At the ML-r2SCAN, quasi-harmonic to first order level, SrSn2 intermetallic [P6_3/mmc, no. 194] shows a mean linear thermal expansion at 300 K by r2SCAN of 14.5 10⁻⁶/K.
At the ML-r2SCAN, quasi-harmonic to first order level, K2SnP2O7 [P1, no. 1] shows a mean linear thermal expansion at 300 K by r2SCAN of 19.1 10⁻⁶/K.
At the ML-r2SCAN level, Ba2Sr2MnZnTe2O12 [P1, no. 1] shows a mean linear thermal expansion at 300 K of 11.5 ppm/K.
At the ML-r2SCAN, quasi-harmonic to first order level, La4Pd2Au5 intermetallic [P2/m, no. 10] shows a mean linear thermal expansion at 300 K by r2SCAN of 13.9 10⁻⁶/K.
At the ML-r2SCAN, quasi-harmonic to first order level, K6(XeO6)(O2) [P-1, no. 2] shows a mean linear thermal expansion at 300 K by r2SCAN of 31.1 10⁻⁶/K.
According to ML-r2SCAN, quasi-harmonic to first order, Pb2ZnSi2O7 [C2/c] has a mean linear thermal expansion at 300 K by r2SCAN of 7.9 10⁻⁶/K.
According to ML-r2SCAN, quasi-harmonic to first order, CaCu3Zr4O12 [Immm] has a mean linear thermal expansion at 300 K by r2SCAN of 8.4 10⁻⁶/K.
According to ML-r2SCAN, quasi-harmonic to first order, CaHfCu2 intermetallic [P4/mmm, no. 123] has a mean linear thermal expansion at 300 K by r2SCAN of 13.4 10⁻⁶/K.